Surrogate-model predictions

## Bi2Ru2O7 (111) (Fd-3m)/Li2PdO2 (001) (Immm)
estimated r²SCAN+rVV10 results
remark: this method failed a lab check: work of separation
W_sep: 0.97 J/m²

## I4/m Nb5Te4(110) on Im-3m Mo(110)
estimated r²SCAN+rVV10 results
W_sep: 2.21 J/m²

## BeF2 (10-11) (P3121)/BaMg2P2 (0001) (P-3m1)
estimated r²SCAN+rVV10 results
W_sep: 0.87 J/m²

## Tc (0001) (P63/mmc)/Sr3As4 (010) (Fdd2)
estimated r²SCAN+rVV10 results
remark: this method failed a lab check: work of separation
W_sep: 2.15 J/m²

## NbN (100) (Fm-3m)/LaCuO2 (01-12) (R-3m)
estimated r²SCAN+rVV10 results
remark: this method failed a lab check: work of separation
W_sep: 1.24 J/m²

## R-3m MgAl2Se4(0001) on P63/mmc InGaO3(0001)
estimated r²SCAN+rVV10 results
W_sep: 0.25 J/m²

## NaInS2 (10-14) (R-3m)/ZnS (100) (F-43m)
estimated r²SCAN+rVV10 results
W_sep: 0.72 J/m²

## FeAl6 (001) (Cmcm)/Cs2SnCl6 (111) (Fm-3m)
estimated r²SCAN+rVV10 results
remark: this method failed a lab check: work of separation
W_sep: 1.06 J/m²

## Sb (0001) (R-3m)/InAs (110) (F-43m)
estimated r²SCAN+rVV10 results
remark: this method failed a lab check: work of separation
W_sep: 0.28 J/m²

## I4/mmm BaO2(001) on Pbca ZnAs(001)
estimated r²SCAN+rVV10 results
W_sep: 0.44 J/m²

## Pbam Ti9Se2(100) on I41/a CaWO4(112)
estimated r²SCAN+rVV10 results
remark: this method failed a lab check: work of separation
W_sep: 2.15 J/m²

## TaSb2 (20-1) (C2/m)/Ca2Ge (001) (Pnma)
estimated r²SCAN+rVV10 results
remark: this method failed a lab check: work of separation
W_sep: 1.33 J/m²

## Al (111) (Fm-3m)/FePd (101) (P4/mmm)
estimated r²SCAN+rVV10 results
W_sep: 3.32 J/m²

## Pm-3m CsPbCl3(100) on F-43m AlAs(100)
estimated r²SCAN+rVV10 results
W_sep: 1.16 J/m²

## RuAl (110) coating on OsO2 (110) (rutile type)
estimated r²SCAN+rVV10 results
remark: this method has passed no lab check, and failed one on pairs that react
W_sep: 2.78 J/m²

## Pa (101) (I4/mmm)/AgScSe2 (10-12) (P-3m1)
estimated r²SCAN+rVV10 results
remark: this method failed a lab check: work of separation
W_sep: 2.21 J/m²

## C (0001) (P63/mmc)/SrS (100) (Fm-3m)
estimated r²SCAN+rVV10 results
remark: this method failed a lab check: work of separation
W_sep: 0.29 J/m²

## Ima2 Sr2In2O5(100) on I-42d AgGaSe2(101)
estimated r²SCAN+rVV10 results
W_sep: 1.75 J/m²

## Fm-3m Th(100) on Pbcn W2C(111)
estimated r²SCAN+rVV10 results
W_sep: 3.88 J/m²

## Gd2BiO2 (101) (I4/mmm)/CuAu (001) (P4/mmm)
estimated r²SCAN+rVV10 results
W_sep: 1.62 J/m²

## R-3m Sb2Te3(0001) on Fm-3m SrO(100)
estimated r²SCAN+rVV10 results
W_sep: 0.38 J/m²

## LaP (100) (Fm-3m)/Ca3Ti2O7 (100) (Cmc21)
estimated r²SCAN+rVV10 results
W_sep: 0.66 J/m²

## Ac (111) (Fm-3m)/KN3 (100) (I4/mcm)
estimated r²SCAN+rVV10 results
remark: this method failed a lab check: work of separation
W_sep: 0.62 J/m²

## Ag (110) (Fm-3m)/ScSi (010) (Cmcm)
estimated r²SCAN+rVV10 results
W_sep: 2.29 J/m²

## ZrC (100) (Fm-3m)/YB2 (10-11) (P6/mmm)
estimated r²SCAN+rVV10 results
W_sep: 2.15 J/m²

## Mo3Ga (110) (Pm-3n)/Ir3Ge7 (110) (Im-3m)
estimated r²SCAN+rVV10 results
W_sep: 4.12 J/m²

## Ta6S (100) (C2/c)/Re (0001) (P63/mmc)
estimated r²SCAN+rVV10 results
W_sep: 4.44 J/m²

## Ta2N (10-10) (P-31m)/LiTa3O8 (110) (C2/c)
estimated r²SCAN+rVV10 results
remark: this method failed a lab check: work of separation
W_sep: 1.7 J/m²

## Sn (100) (I41/amd)/Ge3N4 (10-10) (P31c)
estimated r²SCAN+rVV10 results
remark: this method failed a lab check: work of separation
W_sep: 1.85 J/m²

## HfW2 (100) (Fd-3m)/MgI2 (0001) (P-3m1)
estimated r²SCAN+rVV10 results
remark: this method failed a lab check: work of separation
W_sep: 0.68 J/m²

## CoGa3 (111) (P42/mnm)/LaAsTe (001) (Pnma)
estimated r²SCAN+rVV10 results
remark: this method failed a lab check: work of separation
W_sep: 1.34 J/m²

## CuPd (110) coating on BeO (10−10) (wurtzite type)
estimated r²SCAN+rVV10 results
remark: this method failed a lab check: a work of adhesion's change between two substrates
W_sep: 0.91 J/m²